Estimated by a model fitted to DFT

We ran estimated DFT-HSE06 on Ga_In-Ca_In in bixbyite In2O3 and found that its pair binding energy for neutral defects (energy released on pairing) is 0.36 eV.
We ran ML-estimated DFT-HSE06 on Y_Sc-Mg_Sc in cubic Sc2O3 and found that its pair binding energy for neutral defects (energy released on pairing) is 0.15 eV.
When B_Y-Al_Y in cubic Y2O3 is calculated with ML-predicted DFT-HSE06, the pair binding energy for (Al_Y-B_Y) (q = -2) from Al_Y (q = 0) + B_Y (q = -2) (energy released on pairing) is 0.64 eV.
When C_Si-As_Zr in zircon (ZrSiO4) is calculated with ML-predicted DFT-HSE06, the pair binding energy for (As_Zr-C_Si) (q = -5) from As_Zr (q = -3) + C_Si (q = -2) (energy released on pairing) is -0.44 eV.
When Be_i-Mg_Ga in InGaZnO4 (P2/m) (chemically ordered alloy) is calculated with ML-estimated DFT-HSE06, the pair binding energy for E_F at midgap (energy released on pairing) is 1.07 eV.
When Nb_Si-F_O in sinoite (Si2N2O) is calculated with surrogate DFT-HSE06, the pair binding energy for E_F at midgap (energy released on pairing) is 1.08 eV.
We ran estimated DFT-HSE06 on Cu_i-Cl_i in rutile (TiO2) and found that its pair binding energy for neutral defects (energy released on pairing) is 0.72 eV.
When As on O's site next to S on O's site in tetragonal SrTiO3 (I4/mcm) is calculated with estimated DFT-HSE06, the pair binding energy for (As_O-S_O) (q = +5) from As_O (q = +3) + S_O (q = +2) (energy released on pairing) is 0.73 eV.